1. trigonal Sn$_{2}$ZnNi$_{2}$ (P$\bar{3}$m1): ML-r²SCAN compression modulus 117 GPa
2. tetragonal Sn$_{2}$CaB$_{2}$C (I4/mmm), neutral B vacancy defect (VB), B-rich growth conditions: ML-r²SCAN ΔE$_{f}$ 1.9 eV
3. rhombohedral Pd$_{4}$W (R$\bar{3}$m): ML-r²SCAN compression modulus 213 GPa
4. tetragonal In$_{4}$Y$_{5}$Ca (P4/mmm): ML-r²SCAN estimated bandgap 0.0 eV
5. Mo(110) with a Co$_{2}$FeAl(110) overlayer: ML-r2SCAN+rVV10 (remark: this method failed a lab check) work of separation per unit area 5.2 J/m^2
6. orthorhombic Rb$_{2}$Ge$_{3}$As$_{3}$ (Pnnm): ML-r2SCAN+rVV10 hole effective mass m$_{p}$* 1.5 mₑ
7. RbLaSe$_{2}$(11$\bar{2}$0) with a Pt(111) overlayer: ML-r2SCAN+rVV10 (remark: this method failed a lab check) work of separation per unit area 1.5 J/m^2
8. BaSnTeO6 (P-31c): ML-r²SCAN hole effective mass m$_{p}$* 5 mₑ
9. monoclinic BiY$_{3}$Se$_{6}$ (P2$_{1}$/m): ML-r2SCAN+rVV10 compression modulus 59 GPa
10. tetragonal NiSr$_{2}$SO$_{6}$ (I4/m): ML-r2SCAN+U hole effective mass m$_{p}$* 2.1 mₑ
11. Fe-P-Zr metallic glass (19 at.% P and 11 at.% Zr, balance Fe): ML-r²SCAN (remark: a learned potential made the glass; the modulus is about 15% above a fully relaxed glass's) modulus of elasticity 140 GPa
12. orthorhombic CdCa$_{23}$Ge$_{4}$O$_{32}$ (Cmmm): ML-HSE estimated bandgap 4.0 eV